A fitted model's guesses for real and hypothetical materials

formula	symmetry	functional	remark	highest zone-center phonon frequency [cm⁻¹]
Sr<sub>3</sub>SnV<sub>2</sub>O<sub>9</sub>	C2	ML-r2SCAN+U	without LO-TO splitting	805
HgZn2S3	Cc	ML-r2SCAN+rVV10	without LO-TO splitting	329